{"formula": "La3PO3", "sg": "Pnma", "xc": "ML-HSE06", "predicted band gap [eV]": 1.65}
{"formula": "Ca2SRuO6", "sg": "R-3", "xc": "ML-HSE06", "predicted band gap [eV]": 2.49}
{"formula": "SrSnS₂", "sg": "Pmc2₁", "xc": "ML-GW (G0W0@r2SCAN)", "predicted band gap [eV]": 1.32}
{"formula": "Ba3PO2Cs2F", "sg": "P1", "xc": "ML-HSE06", "predicted band gap [eV]": 1.71}
{"formula": "NaAsF6", "sg": "C2/m", "xc": "ML-HSE06", "predicted band gap [eV]": 8.07}
{"formula": "Hf2TiN4", "sg": "I-42d", "xc": "ML-HSE06", "predicted band gap [eV]": 1.48}
{"formula": "MgFe6Ir2Rh", "sg": "P21/m", "xc": "ML-HSE06", "predicted band gap [eV]": 0.00}
{"formula": "MgSrGeO4", "sg": "Imma", "xc": "ML-HSE06", "predicted band gap [eV]": 4.35}
{"formula": "Ca₃V₂O₈", "sg": "C2/c", "xc": "ML-HSE06", "predicted band gap [eV]": 4.98}
{"formula": "CaBe8As2P4", "sg": "P-1", "xc": "ML-HSE06", "predicted band gap [eV]": 1.01}
{"formula": "ScBO3", "sg": "Pnma", "xc": "ML-HSE06", "predicted band gap [eV]": 6.16}
{"formula": "Np₂H₂SeS", "sg": "P3̄m1", "xc": "ML-GW (G0W0@r2SCAN)", "predicted band gap [eV]": 0.90}
{"formula": "CuHfPtAl", "sg": "F4̄3m", "xc": "ML-HSE06", "predicted band gap [eV]": 0.00}
{"formula": "Al₂SnS₄", "sg": "P3̄m1", "xc": "ML-G0W0 with spin-orbit coupling", "predicted band gap [eV]": 1.98}
{"formula": "V2O", "sg": "P-3m1", "xc": "ML-HSE06", "predicted band gap [eV]": 0.00}
{"formula": "Nd₃Ti₃W₄N₁₅", "sg": "Pbam", "xc": "ML-HSE06", "remark": "4f levels left out", "predicted band gap [eV]": 1.55}